Al10Ga2Ge3 in Cmcm by ML-r2SCAN meta-GGA => square root of the mean-square Fermi velocity 7.87 ×10⁵ m/s
Al22La2Mg34Si3 in P63/mmc by ML-r2SCAN meta-GGA => square root of the mean-square Fermi velocity 4.68 ×10⁵ m/s
MnPt4Sb in C2/m by ML-r2SCAN meta-GGA => square root of the mean-square Fermi velocity 5.00 ×10⁵ m/s
Hf3TaAl8 in R3m by ML-r2SCAN meta-GGA => square root of the mean-square Fermi velocity 4.37 ×10⁵ m/s